Surrogate-model predictions

crystal, method, remark, result
Mo2C(111) (ζ-Fe2N type) with a La(111) overlayer, ML-r2SCAN+rVV10, "this method has passed no lab check, and failed one on pairs that react", reversible work per unit area to separate the interface into two free surfaces 3.05 J m-2
trigonal BaZnO2(10-10) on a tetragonal Bi2O2Se(101) substrate, ML-r2SCAN+rVV10, -, work per unit area to separate the interface into two free surfaces 1.08 J m-2
tetragonal TiAl(110) on an orthorhombic PdF4(100) substrate, ML-r2SCAN+rVV10, this method failed a lab check: work of separation, work per unit area to separate the interface into two free surfaces 6.74 J m-2
tetragonal MoSi2(101) on a monoclinic LaNbO4(110) substrate, ML-r2SCAN+rVV10, this method failed a lab check: work of separation, work per unit area to separate the interface into two free surfaces 0.87 J m-2